Estimates, from a fitted model

For each compound: ML-estimated volume modulus [GPa]; ML-estimated θ_D [kelvin]; ML-estimated room-temperature thermal conductivity [W/(m K)]; ML-estimated volume per atom [Å³]; ML-estimated heat of formation [eV/atom]
K3Sb2F9: 21.9, 233, 1.0, 17.2, -2.72
Au0.5Pd0.5Te2: 52, 185, 1.6, 26, -0.18
Sr0.2Ba0.8Ga2 (I4_1/amd): 41.4, 239, 5.8, 28, -0.48
Ca2Ce3Ni6Sn7: 80, 256, 11, 21, -0.61
BaMo2C (P6_3/mmc): 101, 271, 14, 19.1, -0.04
BaBe4Ge3P2O16: 103, 557, 3.5, 11.4, -2.69
V2.88Al0.12Ge: 169, 471, 8, 13.8, -0.37
VZnFeS4: 68, 334, 1.9, 18.5, -0.85
CuNiP: 151, 323, 17, 11.9, -0.35
KP2: 17.8, 244, 1.6, 27, -0.47
Y6SO12: 148, 492, 3.5, 13.4, -3.55
ErAs2Ru4: 184, 314, 8, 15.7, -0.52
Nb3Au0.9Pt0.1: 205, 268, 9, 17.6, -0.13
Bi3SeI: 34.2, 133, 0.53, 34, -0.23
B2Pt: 274, 404, 41, 9.6, -0.08
Ir3N (P-6m2): 364, 392, 48, 12.1, 0.21
Ca7TaSi2N9: 109, 497, 3.0, 14.2, -1.38
KFeAs: 35.2, 242, 5.0, 23, -0.40
Hf3As4: 122, 290, 3.8, 19.2, -1.03
Sb2Te2S2O13: 31.8, 257, 1.7, 14.5, -1.37
Ni4O: 181, 381, 28, 10.4, -0.32
AlIn2P3: 76, 350, 11, 24, -0.49
Si0.73Mo0.27Se2 (P6_3/mmc): 22.1, 191, 3.5, 25, -0.53
Y2Mg3Si3O12 (Ia-3d): 145, 664, 4.4, 11.0, -3.43